Machine-learning estimates, not calculations

According to estimated DFT-HSE06, a defect pair of a scandium atom occupying a hafnium lattice site and the beryllium interstitial (Sc_Hf–Be_i) in baddeleyite-type hafnium oxide has a binding energy (positive if they attract) (Sc_Hf(-1) + Be_i(0) → Sc_Hf–Be_i(-1)) of 0.21 eV.